Surrogate-model predictions

According to surrogate r2SCAN+rVV10, TiS₂(0001)/TbN(100) has an interfacial work of separation of 0.99 J m-2.

According to surrogate r2SCAN+rVV10, TaN(112̄0) [P6̄m2]/Be(0001) has an interfacial work of separation of 3.2 J m-2.

At the surrogate r2SCAN+rVV10 level, Cr(110)/hexagonal C(0001) shows an interfacial work of separation of 1.22 J m-2.

At the surrogate r2SCAN+rVV10 level, Pmn21 AgCu2PS4(110) on Pnnm FeAs2(010) shows an interfacial work of separation of 0.63 J m-2.

At the surrogate r2SCAN+rVV10 level, CoSi₂(111)/BaAgP(0001) (remark: this method failed a lab check: work of separation) shows an interfacial work of separation of 0.96 J m-2.

According to surrogate r2SCAN+rVV10, BaSb₂O₆(101̄2)/BiO₂(100) has an interfacial work of separation of 1.15 J m-2.

At the surrogate r2SCAN+rVV10 level, Ag(100)/Ir(110) shows an interfacial work of separation of 3.22 J m-2.

According to surrogate r2SCAN+rVV10, Y₆WO₁₂(011̄2)/Ag₂O(110) has an interfacial work of separation of 1.37 J m-2.

At the surrogate r2SCAN+rVV10 level, TaIr₃(110)/Bi₂Al₄O₉(010) (remark: this method failed a lab check: work of separation) shows an interfacial work of separation of 1.78 J m-2.

At the surrogate r2SCAN+rVV10 level, Fm-3m Ir(110) on Cmcm ScGe2(010) shows an interfacial work of separation of 5.12 J m-2.

According to surrogate r2SCAN+rVV10, CaAgP(101̄0)/hexagonal CdS(101̄0) has an interfacial work of separation of 1.51 J m-2.

According to surrogate r2SCAN+rVV10, Pt(100)/Sc₂Se₃(001) (remark: this method failed a lab check: work of separation) has an interfacial work of separation of 1.82 J m-2.

At the surrogate r2SCAN+rVV10 level, Ca(111)/AgAlSe₂(110) (remark: this method failed a lab check: work of separation) shows an interfacial work of separation of 1.52 J m-2.

At the surrogate r2SCAN+rVV10 level, TmAu(110)/Ba₂BiSbO₆(112̄0) (remark: this method failed a lab check: work of separation) shows an interfacial work of separation of 2.49 J m-2.

At the surrogate r2SCAN+rVV10 level, Li₃Sb(111)/BaS₃(100) shows an interfacial work of separation of 0.74 J m-2.

According to surrogate r2SCAN+rVV10, WB₂(0001)/AlB2-type YSi₂(101̄1) has an interfacial work of separation of 3.93 J m-2.

According to surrogate r2SCAN+rVV10, Fm-3m Fe3Al(100) on Cmcm NiB(010) has an interfacial work of separation of 4.35 J m-2.

At the surrogate r2SCAN+rVV10 level, TmAu(110)/CsAuCl₃(001) (remark: this method failed a lab check: work of separation) shows an interfacial work of separation of 1.15 J m-2.

At the surrogate r2SCAN+rVV10 level, Ba(110) in contact with Si-ended Mo₃Si(110) (A15 type) (remark: this method has passed no lab check, and failed one on pairs that react) shows an interfacial work of separation of 2.11 J m-2.

According to surrogate r2SCAN+rVV10, Mg(101̄0)/HoTl(111) has an interfacial work of separation of 1.57 J m-2.

According to surrogate r2SCAN+rVV10, NbC(100)/Na(110) has an interfacial work of separation of 1.01 J m-2.

At the surrogate r2SCAN+rVV10 level, Al(111)/BaNiF₆(112̄0) (remark: this method failed a lab check: work of separation) shows an interfacial work of separation of 2.71 J m-2.

At the surrogate r2SCAN+rVV10 level, hexagonal CdSe(112̄0)/Cs₂SnCl₆(100) shows an interfacial work of separation of 0.2 J m-2.

According to surrogate r2SCAN+rVV10, LaMg₂(110)/cubic C(110) (remark: this method failed a lab check: work of separation) has an interfacial work of separation of 3.55 J m-2.

At the surrogate r2SCAN+rVV10 level, Pt(111)/ScNi₂(110) shows an interfacial work of separation of 4.82 J m-2.

According to surrogate r2SCAN+rVV10, K₂MgH₄(001)/SrF₂(110) has an interfacial work of separation of 0.59 J m-2.

According to surrogate r2SCAN+rVV10, ScB₂(0001)/SrPd₂(100) has an interfacial work of separation of 3.49 J m-2.

According to surrogate r2SCAN+rVV10, ThNi₂(101̄1)/ZnAs(010) (remark: this method failed a lab check: work of separation) has an interfacial work of separation of 1.99 J m-2.

According to surrogate r2SCAN+rVV10, CdSnP₂(100)/MgGeAs₂(001) has an interfacial work of separation of 1.38 J m-2.

According to surrogate r2SCAN+rVV10, Sc(0001) in contact with OsB₂(110) (ruthenium diboride type) (remark: this method has passed no lab check, and failed one on pairs that react) has an interfacial work of separation of 4.73 J m-2.

According to surrogate r2SCAN+rVV10, Ti₂O(101̄0)/HfC(100) has an interfacial work of separation of 3.35 J m-2.

According to surrogate r2SCAN+rVV10, NaCl(110)/InSb(110) has an interfacial work of separation of 0.22 J m-2.